{"formula": "interface of KNb0.75Sb0.25O3 with lanthanum scandate, pseudomorphic on Sr0.5Ca0.5HfO3(001)", "xc": "an ML model of a dielectric-dependent hybrid + spin-orbit coupling", "remark": "this method failed a lab check", "conduction band discontinuity ΔEc (positive if higher in LaScO3) [eV]": 3.18}
{"formula": "Ba7Ga4As9", "sg": "Pmmn", "xc": "ML-r2SCAN+rVV10", "Drude plasma energy ħΩ_p [eV]": 1.35}
{"formula": "Ba2 S2 Se2 Sn1", "sg": "P2_1/m, No. 11", "xc": "ML-DFT (r2SCAN)", "estimated band gap Eg [eV]": 2.15}
{"formula": "In3 Ta1 Ti6(012)", "sg": "P2_1/m, No. 11", "xc": "ML-DFT (r2SCAN)", "work function [eV]": 4.11}
{"formula": "vanadium nitride (100)/thorium oxysulfide (001) Schottky contact", "xc": "ML-r2SCAN+rVV10 with HSE06 band edges", "remark": "this method failed a lab check", "n-type barrier height [eV]": -0.35}
{"formula": "SiGe(100) with a VPd3 overlayer", "xc": "ML-r2SCAN with HSE06 band edges", "remark": "this method failed a lab check", "n-type barrier height [eV]": 0.76}
{"formula": "Co1 Pt1 Ti1", "sg": "P4/nmm, No. 129", "xc": "ML-DFT (r2SCAN)", "estimated band gap Eg [eV]": 0.00}
{"formula": "SrGeF6 (strontium hexafluorogermanate)", "sg": "Fm-3m, No. 225", "xc": "ML-DFT (r2SCAN)", "electron effective mass m* [mₑ]": 0.68}
{"formula": "4H-SiC(000-1) with a Ca2In overlayer", "xc": "ML-r2SCAN with HSE06 band edges", "remark": "this method failed a lab check", "n-type barrier height [eV]": 2.37}
{"formula": "Co1 Cu1 S4 Ti1", "sg": "Pmn2_1, No. 31", "xc": "ML-DFT (r2SCAN)", "bulk modulus K [GPa]": 98}
{"formula": "interface of Si0.3125Ge0.625Sn0.0625 with Si0.6875Ge0.1875Sn0.125, pseudomorphic on Ge(110)", "xc": "ML-HSE06 + spin-orbit coupling", "remark": "this method failed a lab check", "conduction band discontinuity ΔEc (positive if higher in Si0.6875Ge0.1875Sn0.125) [eV]": -0.19}
{"formula": "N6 Pb1 Sb2 Sn1", "sg": "P4/n, No. 85", "xc": "ML-DFT (r2SCAN)", "modulus of rigidity (G) [GPa]": 42.9}
{"formula": "I8 Mg3 Se1", "sg": "P6_3mc, No. 186", "xc": "ML-HSE06+D3", "estimated band gap Eg [eV]": 2.49}
{"formula": "YMn2BC", "sg": "Cm", "xc": "ML-DFT (r2SCAN)", "r2SCAN plasma frequency [eV]": 1.99}
{"formula": "amorphous In2O3-B2O3 (molar ratio 65:35)", "xc": "ML-r2SCAN+rVV10", "remark": "a learned potential made the glass", "modulus of elasticity [GPa]": 93}
{"formula": "amorphous Mg73Se27 oxynitride with 17% N", "xc": "ML-DFT (r2SCAN)", "remark": "a learned potential made the glass", "estimated band gap Eg including band-tail states [eV]": 2.82}
{"formula": "Ge1 Se1 Te1", "sg": "P2_1/c, No. 14", "case": "Se-site vacancy (VSe), in the growth regime where the defect forms most readily", "xc": "ML-r2SCAN+rVV10 with HSE06 band edges", "remark": "further charges may be stable", "formation energy ΔEf with the Fermi level at the center of the bandgap [eV]": 0.92}
{"formula": "Nb3AlC2", "sg": "P63/mmc", "case": "(0001) surface", "xc": "ML-DFT (r2SCAN)", "Ead of F using r²SCAN [eV]": -2.40}
{"formula": "zirconium silicon selenide (001)/YCuO2(10-10) Schottky contact, lattice match 2", "xc": "ML-r2SCAN+rVV10 with HSE06 band edges", "remark": "this method failed a lab check", "n-type barrier height [eV]": 2.38}
{"formula": "VPt2 on InGaP2(001)", "xc": "ML-DFT (r2SCAN)", "interface energy E_int [J m-2]": 0.59}
{"formula": "H6 K2 Lu1 Na1", "sg": "Fm-3m, No. 225", "xc": "ML-r2SCAN+rVV10", "E_f [eV atom⁻¹]": -0.41}
{"formula": "InBiSe", "sg": "Pm", "case": "Se vacancy", "xc": "ML-r2SCAN+rVV10 with HSE06 band edges", "remark": "further charges may be stable", "(-1/0) charge transition level above the VBM [eV]": 1.16}
{"formula": "Ba2N7I", "sg": "P213", "xc": "ML-hybrid DFT (HSE06)", "estimated band gap Eg [eV]": 4.96}
{"formula": "Cl6 Hf1 V1", "sg": "P-31c, No. 163", "xc": "ML-r2SCAN+U+rVV10", "electron effective mass m* [mₑ]": 6.5}